Estimated by a model fitted to DFT

wurtzite AlN, vacancy-mediated Sr diffusion on the Al sublattice, 4- charge state
functional: ML-predicted HSE06
migration barrier: 2.88 eV